# Neural-network predictions for possibly hypothetical materials (not first-principles results)

| formula | symmetry | functional | remark | result |
|---|---|---|---|---|
| La2PTe | R-3m | ML-r2SCAN+rVV10 | - | elastic stiffness C44 58.4 GPa |
| Mo2Pd4Au3 | I-42d | ML-r²SCAN | - | ε″ (interband, 1.5 eV) 37.7 |
| Zn4B6O12Se | C2/c | ML-r2SCAN shifted to the HSE06 gap | - | zero-frequency electronic refractive index 1.80 |
| Ho2Ti7Se14 | Fm-3m | ML-r2SCAN+rVV10 | - | ε″ (interband, 2 eV) 8.5 |
| Cr2VCoIr2Cu2 | P-4m2 | ML-r²SCAN | - | average sound velocity 3.07 km s⁻¹ |
| Im-3m Mo(100) on P63mc AlN(11-20) | - | ML-r2SCAN+rVV10 with HSE06 band edges | this method failed a lab check | Schottky barrier height for holes 3.10 eV |
| Mg5MnSb4 | P3m1 | ML-r2SCAN+rVV10 and r2SCAN | - | electron Fröhlich parameter αe 0.59 |
| RuNF | I41md | ML-r²SCAN | - | energetic preference for ferromagnetism over the lowest-lying alternative ordering -17 meV per magnetic atom |
| NaSiAuSe2 | Cmme | ML-r2SCAN + spin-orbit coupling | - | k-linear conduction-band spin-splitting coefficient 0.0000 eV Å |
| P42/mnm GeO2(100) on P21/c Co2Al9(001), fit 2 | - | ML-r2SCAN+rVV10 | - | minimum distance across the interface d_min 1.78 angstrom |
| Nb5Ga4 | P63/mcm | ML-r²SCAN | - | hyperbolic spectral bandwidth Δ(ħω) 0.000 eV |
| praseodymium orthotantalate (PrTaO4) | I-4 | ML-HSE | 4f levels left out | predicted minimum vertical gap between the valence and conduction bands 6.11 eV |